Estimated by a model fitted to DFT

1. elemental silicon, K<sub>i</sub>–Si<sub>i</sub> complex: ML-HSE06 hybrid DFT binding energy (positive if they attract) (K_i(+1) + Si_i(0) → K_i–Si_i(+1)) 0.61 eV
2. zirconium orthosilicate (I4<sub>1</sub>/amd, No. 141), Ca<sub>Si</sub>–Ca<sub>Si</sub> complex: ML-HSE06 hybrid DFT binding energy (positive if they attract) (between neutral defects) 1.79 eV
3. θ-aluminium oxide (C2/m, No. 12), C<sub>O</sub>–Ge<sub>Al</sub> complex: estimated HSE06 hybrid DFT binding energy (positive if they attract) (C_O(0) + Ge_Al(+1) → C_O–Ge_Al(+1)) 0.74 eV
4. m-hafnium dioxide, P<sub>O</sub>–F<sub>i</sub> complex: ML-predicted HSE06 hybrid DFT binding energy (positive if they attract) (P_O(+1) + F_i(-1) → P_O–F_i(0)) 1.77 eV
5. gallium(III) nitride, F<sub>N</sub>–Cl<sub>i</sub> complex: surrogate HSE06 hybrid DFT binding energy (positive if they attract) (F_N(+2) + Cl_i(+1) → F_N–Cl_i(+3)) -0.68 eV
6. rutile germanium oxide (P4<sub>2</sub>/mnm, No. 136), C<sub>O</sub>–H<sub>i</sub> complex: ML-predicted HSE06 hybrid DFT binding energy (positive if they attract) (C_O(-1) + H_i(+1) → C_O–H_i(0)) 1.36 eV
7. germanium, N<sub>Ge</sub>–F<sub>i</sub> complex: ML-HSE06 hybrid DFT binding energy (positive if they attract) (N_Ge(-1) + F_i(-1) → N_Ge–F_i(-2)) 0.31 eV
8. zinc(II) oxide, As<sub>Zn</sub>–Va<sub>Zn</sub> complex: ML-HSE06 hybrid DFT binding energy (positive if they attract) (As_Zn(+3) + v_Zn(-2) → As_Zn–v_Zn(+1)) 3.12 eV